compound  symmetry  case  functional  remark  result
AgScSe2 (10-12) [P-3m1] with a lithium fluoride (100) [Fm-3m] overlayer  -  -  ML-r2SCAN+rVV10 with HSE06 band edges  -  band offset VBM(LiF) − VBM(AgScSe2) -5.54 eV
monoclinic Cs3SiGe2B3O12  #11  -  ML-r²SCAN  -  electron effective mass 0.55 m0
(0001) rhombohedral Sn2Rh3Ti2 surface  #160  -  ML-r²SCAN  -  E_surf 1.43 J m⁻²
inverse perovskite Sr3GeO  #62  Al_Ge center  ML-HSE06  further charges may be stable  charge-state transition level (1-/0) referenced to the VBM 0.26 eV
orthorhombic Ag8BMoF18  #43  -  ML-r²SCAN  without LO-TO splitting  highest phonon wavenumber at q = 0 (without LO–TO splitting) 895 cm^-1
monoclinic Ca2InGa2GePt2O12F  #11  -  ML-r2SCAN, without spin-orbit coupling, over all directions  -  electron effective mass 0.95 m0
Sc3Sb/a-ZrO2 interface  -  -  ML-r²SCAN  a learned potential made the glass  work of separation with slabs frozen at the interface geometry 3.87 J m⁻²
junction between Ga0.5Al0.5Sb and Mg0.3125Hg0.6875Se, strained to GaSb (001)  -  -  ML-HSE06+SOC  this method failed a lab check  band offset CBM(Hg0.6875Mg0.3125Se) − CBM(Al0.5Ga0.5Sb) -1.35 eV
Ge23.7Si5.6W2B1.6O67.1 glass  -  -  ML-r2SCAN+rVV10  a learned potential made the glass  elastic modulus 44.4 GPa
cubic Ce3Sb4  #220  -  ML-r2SCAN and r2SCAN+rVV10  -  low-frequency dielectric constant 38.8
La19.1Ga10.2Si9Ti2.4O44.5N14.8 glass  -  -  an ML model of a learned potential  -  density ρ 5.13 g/cm3
hexagonal Co3La9Ge22  #189  -  ML-r²SCAN  without LO-TO splitting  highest phonon wavenumber at q = 0 (without LO–TO splitting) 255 cm^-1
trigonal BaSb4Se7  #164  V_Sb center  ML-HSE06  further charges may be stable  charge-state transition level (1-/0) referenced to the VBM 0.01 eV
Si16.8Zr15Li3.1O65.1 glass  -  -  ML-r²SCAN  a learned potential made the glass  zero-frequency dielectric constant 10.3
crystalline NbTa on amorphous Al2O3  -  -  ML-r²SCAN  a learned potential made the glass; this method failed a lab check  Φm,eff 3.95 eV
single-layer bismuth oxybromide contacted by lead (100)  -  -  ML-r2SCAN+rVV10 with HSE06 band edges  this method failed a lab check  Schottky barrier to the conduction band -0.40 eV
(112) tetragonal Sn2Ru2LaB surface  #123  -  ML-r²SCAN  -  work function 4.03 eV
cubic SrSnGeRu9  #221  -  ML-r²SCAN  -  predicted bandgap 0.00 eV
crystalline W3PtC4 on amorphous Al2O3 with 4.5 O/nm² between them  -  -  ML-r²SCAN  a learned potential made the glass; this method failed a lab check  Φm,eff 5.35 eV
tetragonal MoAl2O6  #136  V_O (q = 0) center, O-rich  ML-r²SCAN  -  formation energy E_f 3.61 eV
CdGa2O4  Pna21  interstitial Ga  ML-r2SCAN with HSE06 band edges  further charges may be stable  charge-state transition level (0/1+) referenced to the VBM 3.33 eV
monoclinic Ca3Sr3Li8Si4N12  #3  -  ML-DD-r2SCANH with spin-orbit coupling  -  predicted bandgap 4.28 eV
triclinic SnCdNa2S4  #1  -  ML-r2SCAN+rVV10  -  electron effective mass 0.35 m0
crystalline vanadium carbide/a-Al2O3 interface  -  -  ML-r²SCAN  a learned potential made the glass  work of separation with slabs frozen at the interface geometry 0.85 J m⁻²